# Properties predicted by machine learning for real and hypothetical materials

* amorphous As22Sb24Se54: an ML model of a learned potential ρ_mass 4.81 g/cm3
* Sr3MnO4 (C2/m): ML-r²SCAN+U effective hole mass 9.1 m_e